Estimates, from a fitted model

For each compound: ML-estimated Debye temperature Θ_D [K]; ML-estimated volume per atom [Å³]; ML-estimated fusion temperature [K]; ML-estimated coefficient of thermal conductivity [W/(m K)]
LaPdPb, 198 24.7 1445 4.61
TbCo3B6H6O18, 572 8.83 1131 3.48
Ti3Zn, 427 16.36 1497 11.8
Co0.82Ni0.18, 456 11.04 1693 125
B0.7In0.3P, 550 15.15 1543 25.7
P4/nmm Ce0.96Y0.04AuO2, 255 16.97 1991 2.90
Mn0.98Fe0.01Sn0.97Sc0.04Al0.15B1.85O6, 577 10.07 1530 6.5
TlH12V4O2Se2Cl3, 243 13.55 732 1.26
Ir0.12Re0.88, 417 14.56 3149 40.5
Cr0.9Fe0.1, 571 12.03 1862 13.4
MoIr2Pb2ClO8, 221 15.38 1234 1.44
ZrGe2Sn, 331 19.79 1290 25.7
Cr7B3, 802 9.74 2113 30.6
CuH6N2Cl, 299 10.46 517 1.39
Sr0.9Ca0.1PPd3, 226 17.79 1454 16.4
EuSe0.1Te0.9, 189 35.1 1881 1.87